Estimates, from a fitted model

Columns: ML-estimated total thermal conductivity [W/(m K)]; ML-estimated formation enthalpy [eV atom⁻¹]
As3In4 = 6.2 -0.19
Al3Ir [#204] = 10.1 -0.70
Ag2AlBr7Cu = 0.393 -0.82
Al0.81B0.19N = 11.6 -1.51
Cu8.06Pd1.044Ni0.75Sn3.146 = 49.2 -0.15
ClN3O4Pr6 = 2.20 -2.82
Ti0.9Mn0.1N0.93 = 24.7 -1.69
F6MnTl2 = 0.80 -2.30
La4O27Pr6Zr6 = 1.65 -3.82
HO2Sb = 2.35 -1.23
H8Li2ScY = 7.3 -0.55
In0.1946Sn0.7784Te = 1.92 -0.31
CeRh4Sb12 = 2.63 -0.47
CuCo0.49Sn1.51S4 [#227] = 1.04 -0.53
BiCoNd2O6 = 1.51 -2.52
Ca4Co3O10Tb = 2.45 -2.54
Sb2Te0.13Se2.87 [Pnma] = 0.77 -0.24
BiCl2CuSe = 0.82 -0.69
Ag6Ge2S7 = 0.317 -0.29
Nd3Ga5S12 = 1.47 -1.49
BaCuBi2 = 10.7 -0.54
Cd2S10Tm3YZn2 = 1.53 -1.67
Eu3NO7 = 2.20 -2.59
KInGeSe4 [P21] = 0.83 -0.77
Zn0.64Be0.36Se = 5.8 -0.90
BCl2.9Br0.1 [#176] = 1.77 -1.07
NiSbTe = 24.5 -0.28
C4FLa2O12Rb3 = 1.19 -2.46
Ba4O10Tm3Yb = 1.87 -3.58
Pr(CsAs2)2 = 0.68 -0.80
FeO6SeV = 2.59 -1.66
Ge3Ni2P6Zn = 6.7 -0.27